Estimated by a model fitted to DFT

estimated HSE06 gives the 1NN complex of interstitial Cr with As on the Si sublattice in diamond cubic Si a charge-neutral pair binding energy of 0.16 eV. ML-HSE06 predicts that the first-neighbour pair formed by C at an interstitial site and Fe occupying one Al site in alpha-Al2O3 has a charge-conserving binding energy for Fe_Al(0) + C_i(0) → Fe_Al–C_i(0) of 1.38 eV. ML-predicted HSE06 predicts that Li on Hf's site next to Y on Hf's site in monoclinic HfO2 has a neutral-state association energy of 1.2 eV. ML-HSE06 gives boron substituting for silicon paired with palladium replacing a carbon atom in 4H-SiC [P63mc] a binding energy (positive if they attract) (Fermi level at the conduction band's bottom) of 0.26 eV. estimated HSE06 predicts that Hf on the Ga sublattice paired with N on the Ga sublattice at nearest-neighbour distance in wurtzite GaN [P63mc] has a binding energy (positive if they attract) (Hf_Ga(+1) + N_Ga(+2) → Hf_Ga–N_Ga(+3)) of -0.57 eV. ML-predicted HSE06 gives the nearest-neighbour pair of the C-on-Si substitution and substitutional Sr on the Si site in low quartz (SiO2) a binding energy of the pair in charge state +2 of 1.8 eV.